Estimated by a model fitted to DFT

When cubic Ge(110) deposited on orthorhombic PdS2(001) is calculated with surrogate r2SCAN+rVV10, the work of separation is 0.49 J/m².

When cubic YZn(100) deposited on B1 CdO(100) is calculated with surrogate r2SCAN+rVV10 (remark: this method failed a lab check: work of separation), the work of separation is 3.81 J/m².

We ran surrogate r2SCAN+rVV10 on Pm-3m Ti3InN(100) on I4/m Ti4O5(001) and found that its work of separation is 3.01 J/m².

When Pnnm CaCl2(010) on Fd-3m Ca2Nb2O7(110) is calculated with surrogate r2SCAN+rVV10, the work of separation is 0.41 J/m².

We ran surrogate r2SCAN+rVV10 on tetragonal AlInAs2(100) [zincblende (110)] deposited on orthorhombic Sr2In2O5(100) and found that its work of separation is 2.65 J/m².

We ran surrogate r2SCAN+rVV10 on B35 CoSn(0001) deposited on cubic PbTe(111) (remark: this method failed a lab check: work of separation) and found that its work of separation is 1.66 J/m².

When Na(110) on V-ended V2AlC(0001) (211 MAX structure) is calculated with surrogate r2SCAN+rVV10 (remark: this method has passed no lab check, and failed one on pairs that react), the work of separation is 1.49 J/m².

When hexagonal AuSn(10-11) deposited on monoclinic TaSe3(10-2) is calculated with surrogate r2SCAN+rVV10, the work of separation is 0.78 J/m².